Estimates for ideal, clean interfaces

{"formula": "MgAg (110) on an AlInAs2 (100) [zincblende (110)] substrate", "xc": "surrogate r²SCAN+rVV10", "remark": "this method failed a lab check: work of separation", "work of separation [J/m²]": 1.3}
{"formula": "NiMnSb (111) on a thallium indium ditelluride (100) substrate", "xc": "surrogate r²SCAN+rVV10", "remark": "this method failed a lab check: work of separation", "work of separation [J/m²]": 1.32}
{"formula": "TbMg (110) on a TiTc (110) substrate", "xc": "surrogate r²SCAN+rVV10", "work of separation [J/m²]": 2.96}
{"formula": "I4/mcm Fe2B(001) on I41/a BaMoO4(101)", "xc": "surrogate r²SCAN+rVV10", "remark": "this method failed a lab check: work of separation", "work of separation [J/m²]": 0.51}